Surrogate-model predictions

Calculations on MgSc₂S₄ (110) on top of NaO (10-10) with ML-predicted r²SCAN+rVV10 yield an interface separation energy of 1.35 J/m².
Calculations on Ti₅Te₄ (110) on top of AgInSe₂ (103) with ML-predicted r²SCAN+rVV10 (remark: this method failed a lab check: work of separation) yield an interface separation energy of 0.64 J/m².
With ML-predicted r²SCAN+rVV10, we obtain for Ni₂Si (001) on top of InBi (001) an interface separation energy of 1.35 J/m².
With ML-predicted r²SCAN+rVV10, we obtain for TiS₂ (0001) on top of cubic CdS (100) an interface separation energy of 0.33 J/m².